Machine-learning estimates, not calculations

estimated HSE06 gives Ag on Si's site next to Au on Si's site in diamond cubic Si (Fd-3m) (remark: shallow levels aren't counted) a +1/0 ionization level above the VBM of 0.09 eV.
estimated HSE06 gives the nearest-neighbour pair of substitutional Ag on the C site and one C atom in an interstitial position in 4H-SiC a binding energy (positive if they attract) (Ag_C(-1) + C_i(+1) → Ag_C–C_i(0)) of 3.22 eV.
estimated HSE06 gives a complex of one Lu atom in place of a host Hf atom and an interstitial O atom at nearest-neighbour separation in monoclinic HfO2 (P21/c) a binding energy (positive if they attract) (Lu_Hf(-1) + O_i(0) → Lu_Hf–O_i(-1)) of 0.3 eV.
ML-predicted HSE06 predicts that Sr replacing a Ga atom beside a Fe atom occupying a Ga site in wurtzite GaN (P63mc) has a binding energy (positive if they attract) (Fe_Ga(0) + Sr_Ga(0) → Fe_Ga–Sr_Ga(0)) of 0.41 eV.
surrogate HSE06 gives Sc substituting for Al beside substitutional Mn on the Al sublattice in α-Al2O3 a binding energy (positive if they attract) (between neutral defects) of 0.22 eV.
ML-HSE06 predicts that the first-neighbour pair formed by one Ga atom in an interstitial position and a single Ti atom replacing Ga in β-Ga2O3 has a fixed-charge binding energy for Ti_Ga(0) + Ga_i(+3) → Ti_Ga–Ga_i(+3) of 0.41 eV.
estimated r2SCAN gives the Lu_Ga-V_Ga pair, q = -3 in zinc-blende GaAs a long-range migration barrier of 2.28 eV.
estimated HSE06 predicts that substitutional copper on the zirconium sublattice paired with a fluorine atom at an interstitial site in monoclinic ZrO2 has a binding energy (positive if they attract) (Cu_Zr(-2) + F_i(-1) → Cu_Zr–F_i(-3)) of 0.22 eV.
ML-HSE06 predicts that Mn at an interstitial site in the first coordination shell of Fe at a site normally held by Al in 2H-AlN (remark: shallow levels aren't counted) has a position of the +1/0 level above the VBM of 2.83 eV.
surrogate HSE06 gives the first-neighbour pair formed by the C_i defect and Mg at a site normally held by Si in α-quartz SiO2 (remark: shallow levels aren't counted) a thermodynamic +1/0 level above the valence band of 3.01 eV.
ML-predicted HSE06 gives the W_Zr-V_Zr complex in HfZrO4 (Pc) (an ordered alloy) (remark: shallow levels aren't counted) a transition level above valence band (-2/-3) of 3.93 eV.
estimated HSE06 gives O at a site normally held by C in the first coordination shell of one Ga atom in place of a host C atom in cubic diamond (C) (remark: shallow levels aren't counted) a transition level for 0/-1 relative to the VBM of 3.05 eV.